{"formula": "Ba0.5Ca0.5Zr0.75Sn0.25O3/Pb0.5Sr0.5TiO3 heterojunction on Ba0.5Sr0.5Hf0.25Sn0.75O3(001)", "xc": "an ML model of a dielectric-dependent hybrid+SOC", "remark": "this method failed a lab check", "hole barrier from the first layer into the second [eV]": -1.48}
{"formula": "Hf17Zn3GePd14", "sg": "P3m1", "xc": "ML-r2SCAN", "bulk modulus [GPa]": 151}
{"formula": "PdC2O2N2H6Cl2", "sg": "P-1", "xc": "ML-r2SCAN+rVV10", "shear modulus [GPa]": 7.4}
{"formula": "LuPd5 (10-10) surface", "sg": "P6/mmm", "xc": "ML-r2SCAN", "surface energy [J/m2]": 1.51}
{"formula": "LaLuO3/Pb0.5Ba0.5ZrO3 heterojunction on SrSnO3(001)", "xc": "an ML model of a dielectric-dependent hybrid+SOC", "remark": "this method failed a lab check", "electron barrier from the first layer into the second [eV]": -2.40}
{"formula": "ordered VSb0.5As0.5Au2", "sg": "P21/m", "xc": "ML-r2SCAN", "phonon-limited resistivity at 300 K [μΩ cm]": 74}
{"formula": "NiCoCrO4", "sg": "Imma", "xc": "ML-r2SCAN+U and HSE06", "static permittivity": 9.1}
{"formula": "BaTi6O13 (100) surface", "sg": "P-1", "xc": "ML-r2SCAN", "ionization energy [eV]": 7.37}
{"formula": "CsMgGaF6 (11-23) surface", "sg": "P-3c1", "case": "from the bulk band edges", "xc": "ML-r2SCAN", "ionization energy [eV]": 9.38}
{"formula": "AlSb/InP0.8125As0.1875 heterojunction on InP(001)", "xc": "ML-HSE06+SOC", "remark": "this method failed a lab check", "electron barrier from the first layer into the second [eV]": -0.66}
{"formula": "Y2VCrCuNi2O12", "sg": "P42nm", "case": "300 K", "xc": "ML-r2SCAN+U", "isotopically pure lattice thermal conductivity [W/(m K)]": 3.4}
{"formula": "rhombohedral RbSmO2(0001)/cubic ZnS(111)A junction", "xc": "ML-r2SCAN+rVV10 with HSE06 band edges", "remark": "4f levels left out", "valence offset (film less substrate) [eV]": 2.82}